Surrogate-model predictions

We ran ML-estimated r²SCAN+rVV10 on hexagonal Hf₅Ge₃(0001) on top of cubic SrF₂(111) (remark: this method failed a lab check: work of separation) and found that its work of separation (WoS) is 1 J m⁻². We ran ML-estimated r²SCAN+rVV10 on tetragonal WSi₂(110) on top of rhombohedral KErS₂(101̄4) (remark: this method failed a lab check: work of separation) and found that its work of separation (WoS) is 1.06 J m⁻².